Machine-learning estimates, not calculations

monoclinic HfO2 (P21/c), interstitial C next to interstitial H by ML-HSE06 hybrid DFT -> binding energy of the complex (positive means attraction) for (C$_\text{i}$–H$_\text{i}$)$^{•••••}$ from C$_\text{i}^{••••}$ + H$_\text{i}^{•}$ -0.8 eV
w-aluminum nitride, Si-As pair (Si$_\text{Al}$–As$_\text{N}$) by ML-HSE06 hybrid DFT -> binding energy of the complex (positive means attraction) for (As$_\text{N}$–Si$_\text{Al}$)$^{••}$ from As$_\text{N}^{•}$ + Si$_\text{Al}^{•}$ -0.31 eV